Neural-network predictions for materials that may not exist

formula; space group; theory; r2SCAN-calculated gap including spin-orbit effects [eV]
CsGaBr₃ (cesium gallium bromide); P2₁/c, #14; ML-r2SCAN with spin–orbit coupling; 3.69
ordered CdTe₀.₂Se₀.₈; I4̄, #82; ML-r2SCAN with spin–orbit coupling; 0.90
AgMgPO₄; I4̄, #82; ML-r2SCAN with spin–orbit coupling; 2.73
RaHf(BO₃)₂; R3̄c, #167; ML-r2SCAN with spin–orbit coupling; 5.26
Na₃AgH₁₂Cl₁₆; R3̄c, #167; ML-r2SCAN with spin–orbit coupling; 2.27
Nb-V-Ir-Sn compound NbVIr₂Sn₂; Pm, #6; ML-r2SCAN with spin–orbit coupling; 0.51
Fr₂HfBrNClF₉; Immm, #71; ML-r2SCAN with spin–orbit coupling; 3.19
KAg2Pd2F7; I4/mmm; ML-r2SCAN with spin–orbit coupling; 1.01